These notes report only estimates from a machine-learned model of what the named methods would give, not calculations or measurements. Some random noise has been added.

When the Be-on-Si substitution at the buried interface of PdSn3-covered Si(110) (remark: an idealized interface) is treated with ML-r2SCAN, the segregation energy per atom (most stable interface position minus a position inside the semiconductor) is about -1.3 eV.
With ML-r2SCAN+rVV10, the relaxed separation energy per unit area for the interface between Sc(0001) and MgAl2O4(001) (spinel structure) containing 13.1 atoms of B per square nanometre (remark: this method failed a lab check: a work of adhesion's change between two substrates) is 0.9 J/m².
Going by ML-r2SCAN+rVV10, the impurity-modified work of separation for the Bi(0001)/tetragonal zirconia-type ZrO2(101) boundary decorated with F at a coverage of 1.57 ML (remark: this method failed a lab check: a work of adhesion's change between two substrates) should be 0.9 J/m².
Modelling a pair of adjacent defects in HfZrO4 (Pc) comprising one W atom in an interstitial position and Sc at an interstitial site with ML-HSE06, one finds that the binding energy (energy released when two neutral defects form a neutral pair) is 0.3 eV.
ML-HSE06 | the V_W defect paired with S substituting for Se at nearest-neighbour distance in WSe2 (P63/mmc) | neutral-state binding energy | 0.28 eV
With exchange and correlation described by ML-HSE06, the binding energy (energy released when two neutral defects form a neutral pair) for a single Fe atom replacing Si as a nearest neighbour of the Mg-on-Ge substitution in SiGe, ordered as zinc blende (the real alloy is random) is 1.1 eV.
What does ML-HSE06 give for the pair binding energy (neutral charge states, negative if unbound) of the 1NN complex of Ni on the Ga sublattice with Sb at a site normally held by As in GaAs (F-43m)? about 0.6 eV.
System: the 1NN complex of Na substituting for Al with an interstitial Pd atom in wurtzite AlN; functional: ML-HSE06; pair binding strength (energy by which the neutral pair lies below its separate neutral constituents): 5.18 eV.
Density functional theory with ML-HSE06 puts the pair stabilization energy (energy saved by combining two neutral defects into a neutral complex) for the product of an extra Nb atom between lattice sites falling into the O vacancy in Y2O3 at about 1.2 eV.
Within the ML-HSE06 approximation, the pair binding energy for the Zr interstitial and a substitutional Mo atom side by side in Ge (Fd-3m) (remark: all defects neutral) takes the value 2.17 eV.
The ML-r2SCAN value of the segregation energy per dopant atom for vanadium at an interstitial site at the boundary between Ge(111) and a film of Al (remark: an idealized interface) is -2.05 eV.
ML-r2SCAN puts the segregation energy per atom (most stable interface position minus a position inside the semiconductor) for an interface between Sc3Si5 (AlB2 type with ordered vacancies) and SiGe(110) containing the N_i defect (remark: an idealized interface) at about -3.31 eV.
Entry for P occupying one Ti site directly beside the Pt_i defect in TiO2 (P42/mnm): ML-HSE06 pair binding energy (neutral charge states, negative if unbound) = 1.4 eV.
Going by ML-HSE06, the binding energy (drop in energy from two distant neutral defects to one neutral pair) for the first-neighbour pair formed by the Sr_Ce substitutional defect and a single Ru atom replacing Ce in CeO2 (Fm-3m) should be 0.29 eV.
In the case of ZnGa2O4(001) (spinel structure) covered first with S at a dose of 2.9e14 cm^-2 and then with CuPd(110) (remark: this method failed a lab check: a work of adhesion's change between two substrates), the relaxed adhesion energy (work per area to split the interface, minimized over which surface keeps the impurity) from ML-r2SCAN+rVV10 is 1.0 J/m2.
For reference, the ML-r2SCAN+rVV10 relaxed work of adhesion for Ba(110) bonded to Ni2Si(210) (Co2Si structure) with an amount of Ti equivalent to 1.57 ML in between (remark: this method has passed no lab check, and failed one on pairs that react) is 1.76 J/m2.
Going by ML-r2SCAN, the work of separation after relaxation for the Cr(110)-on-LiCl(001) (rock salt structure) interface carrying 7.1e14 B atoms per square centimetre (remark: not checked against measurements) should be about 0.2 J/m².
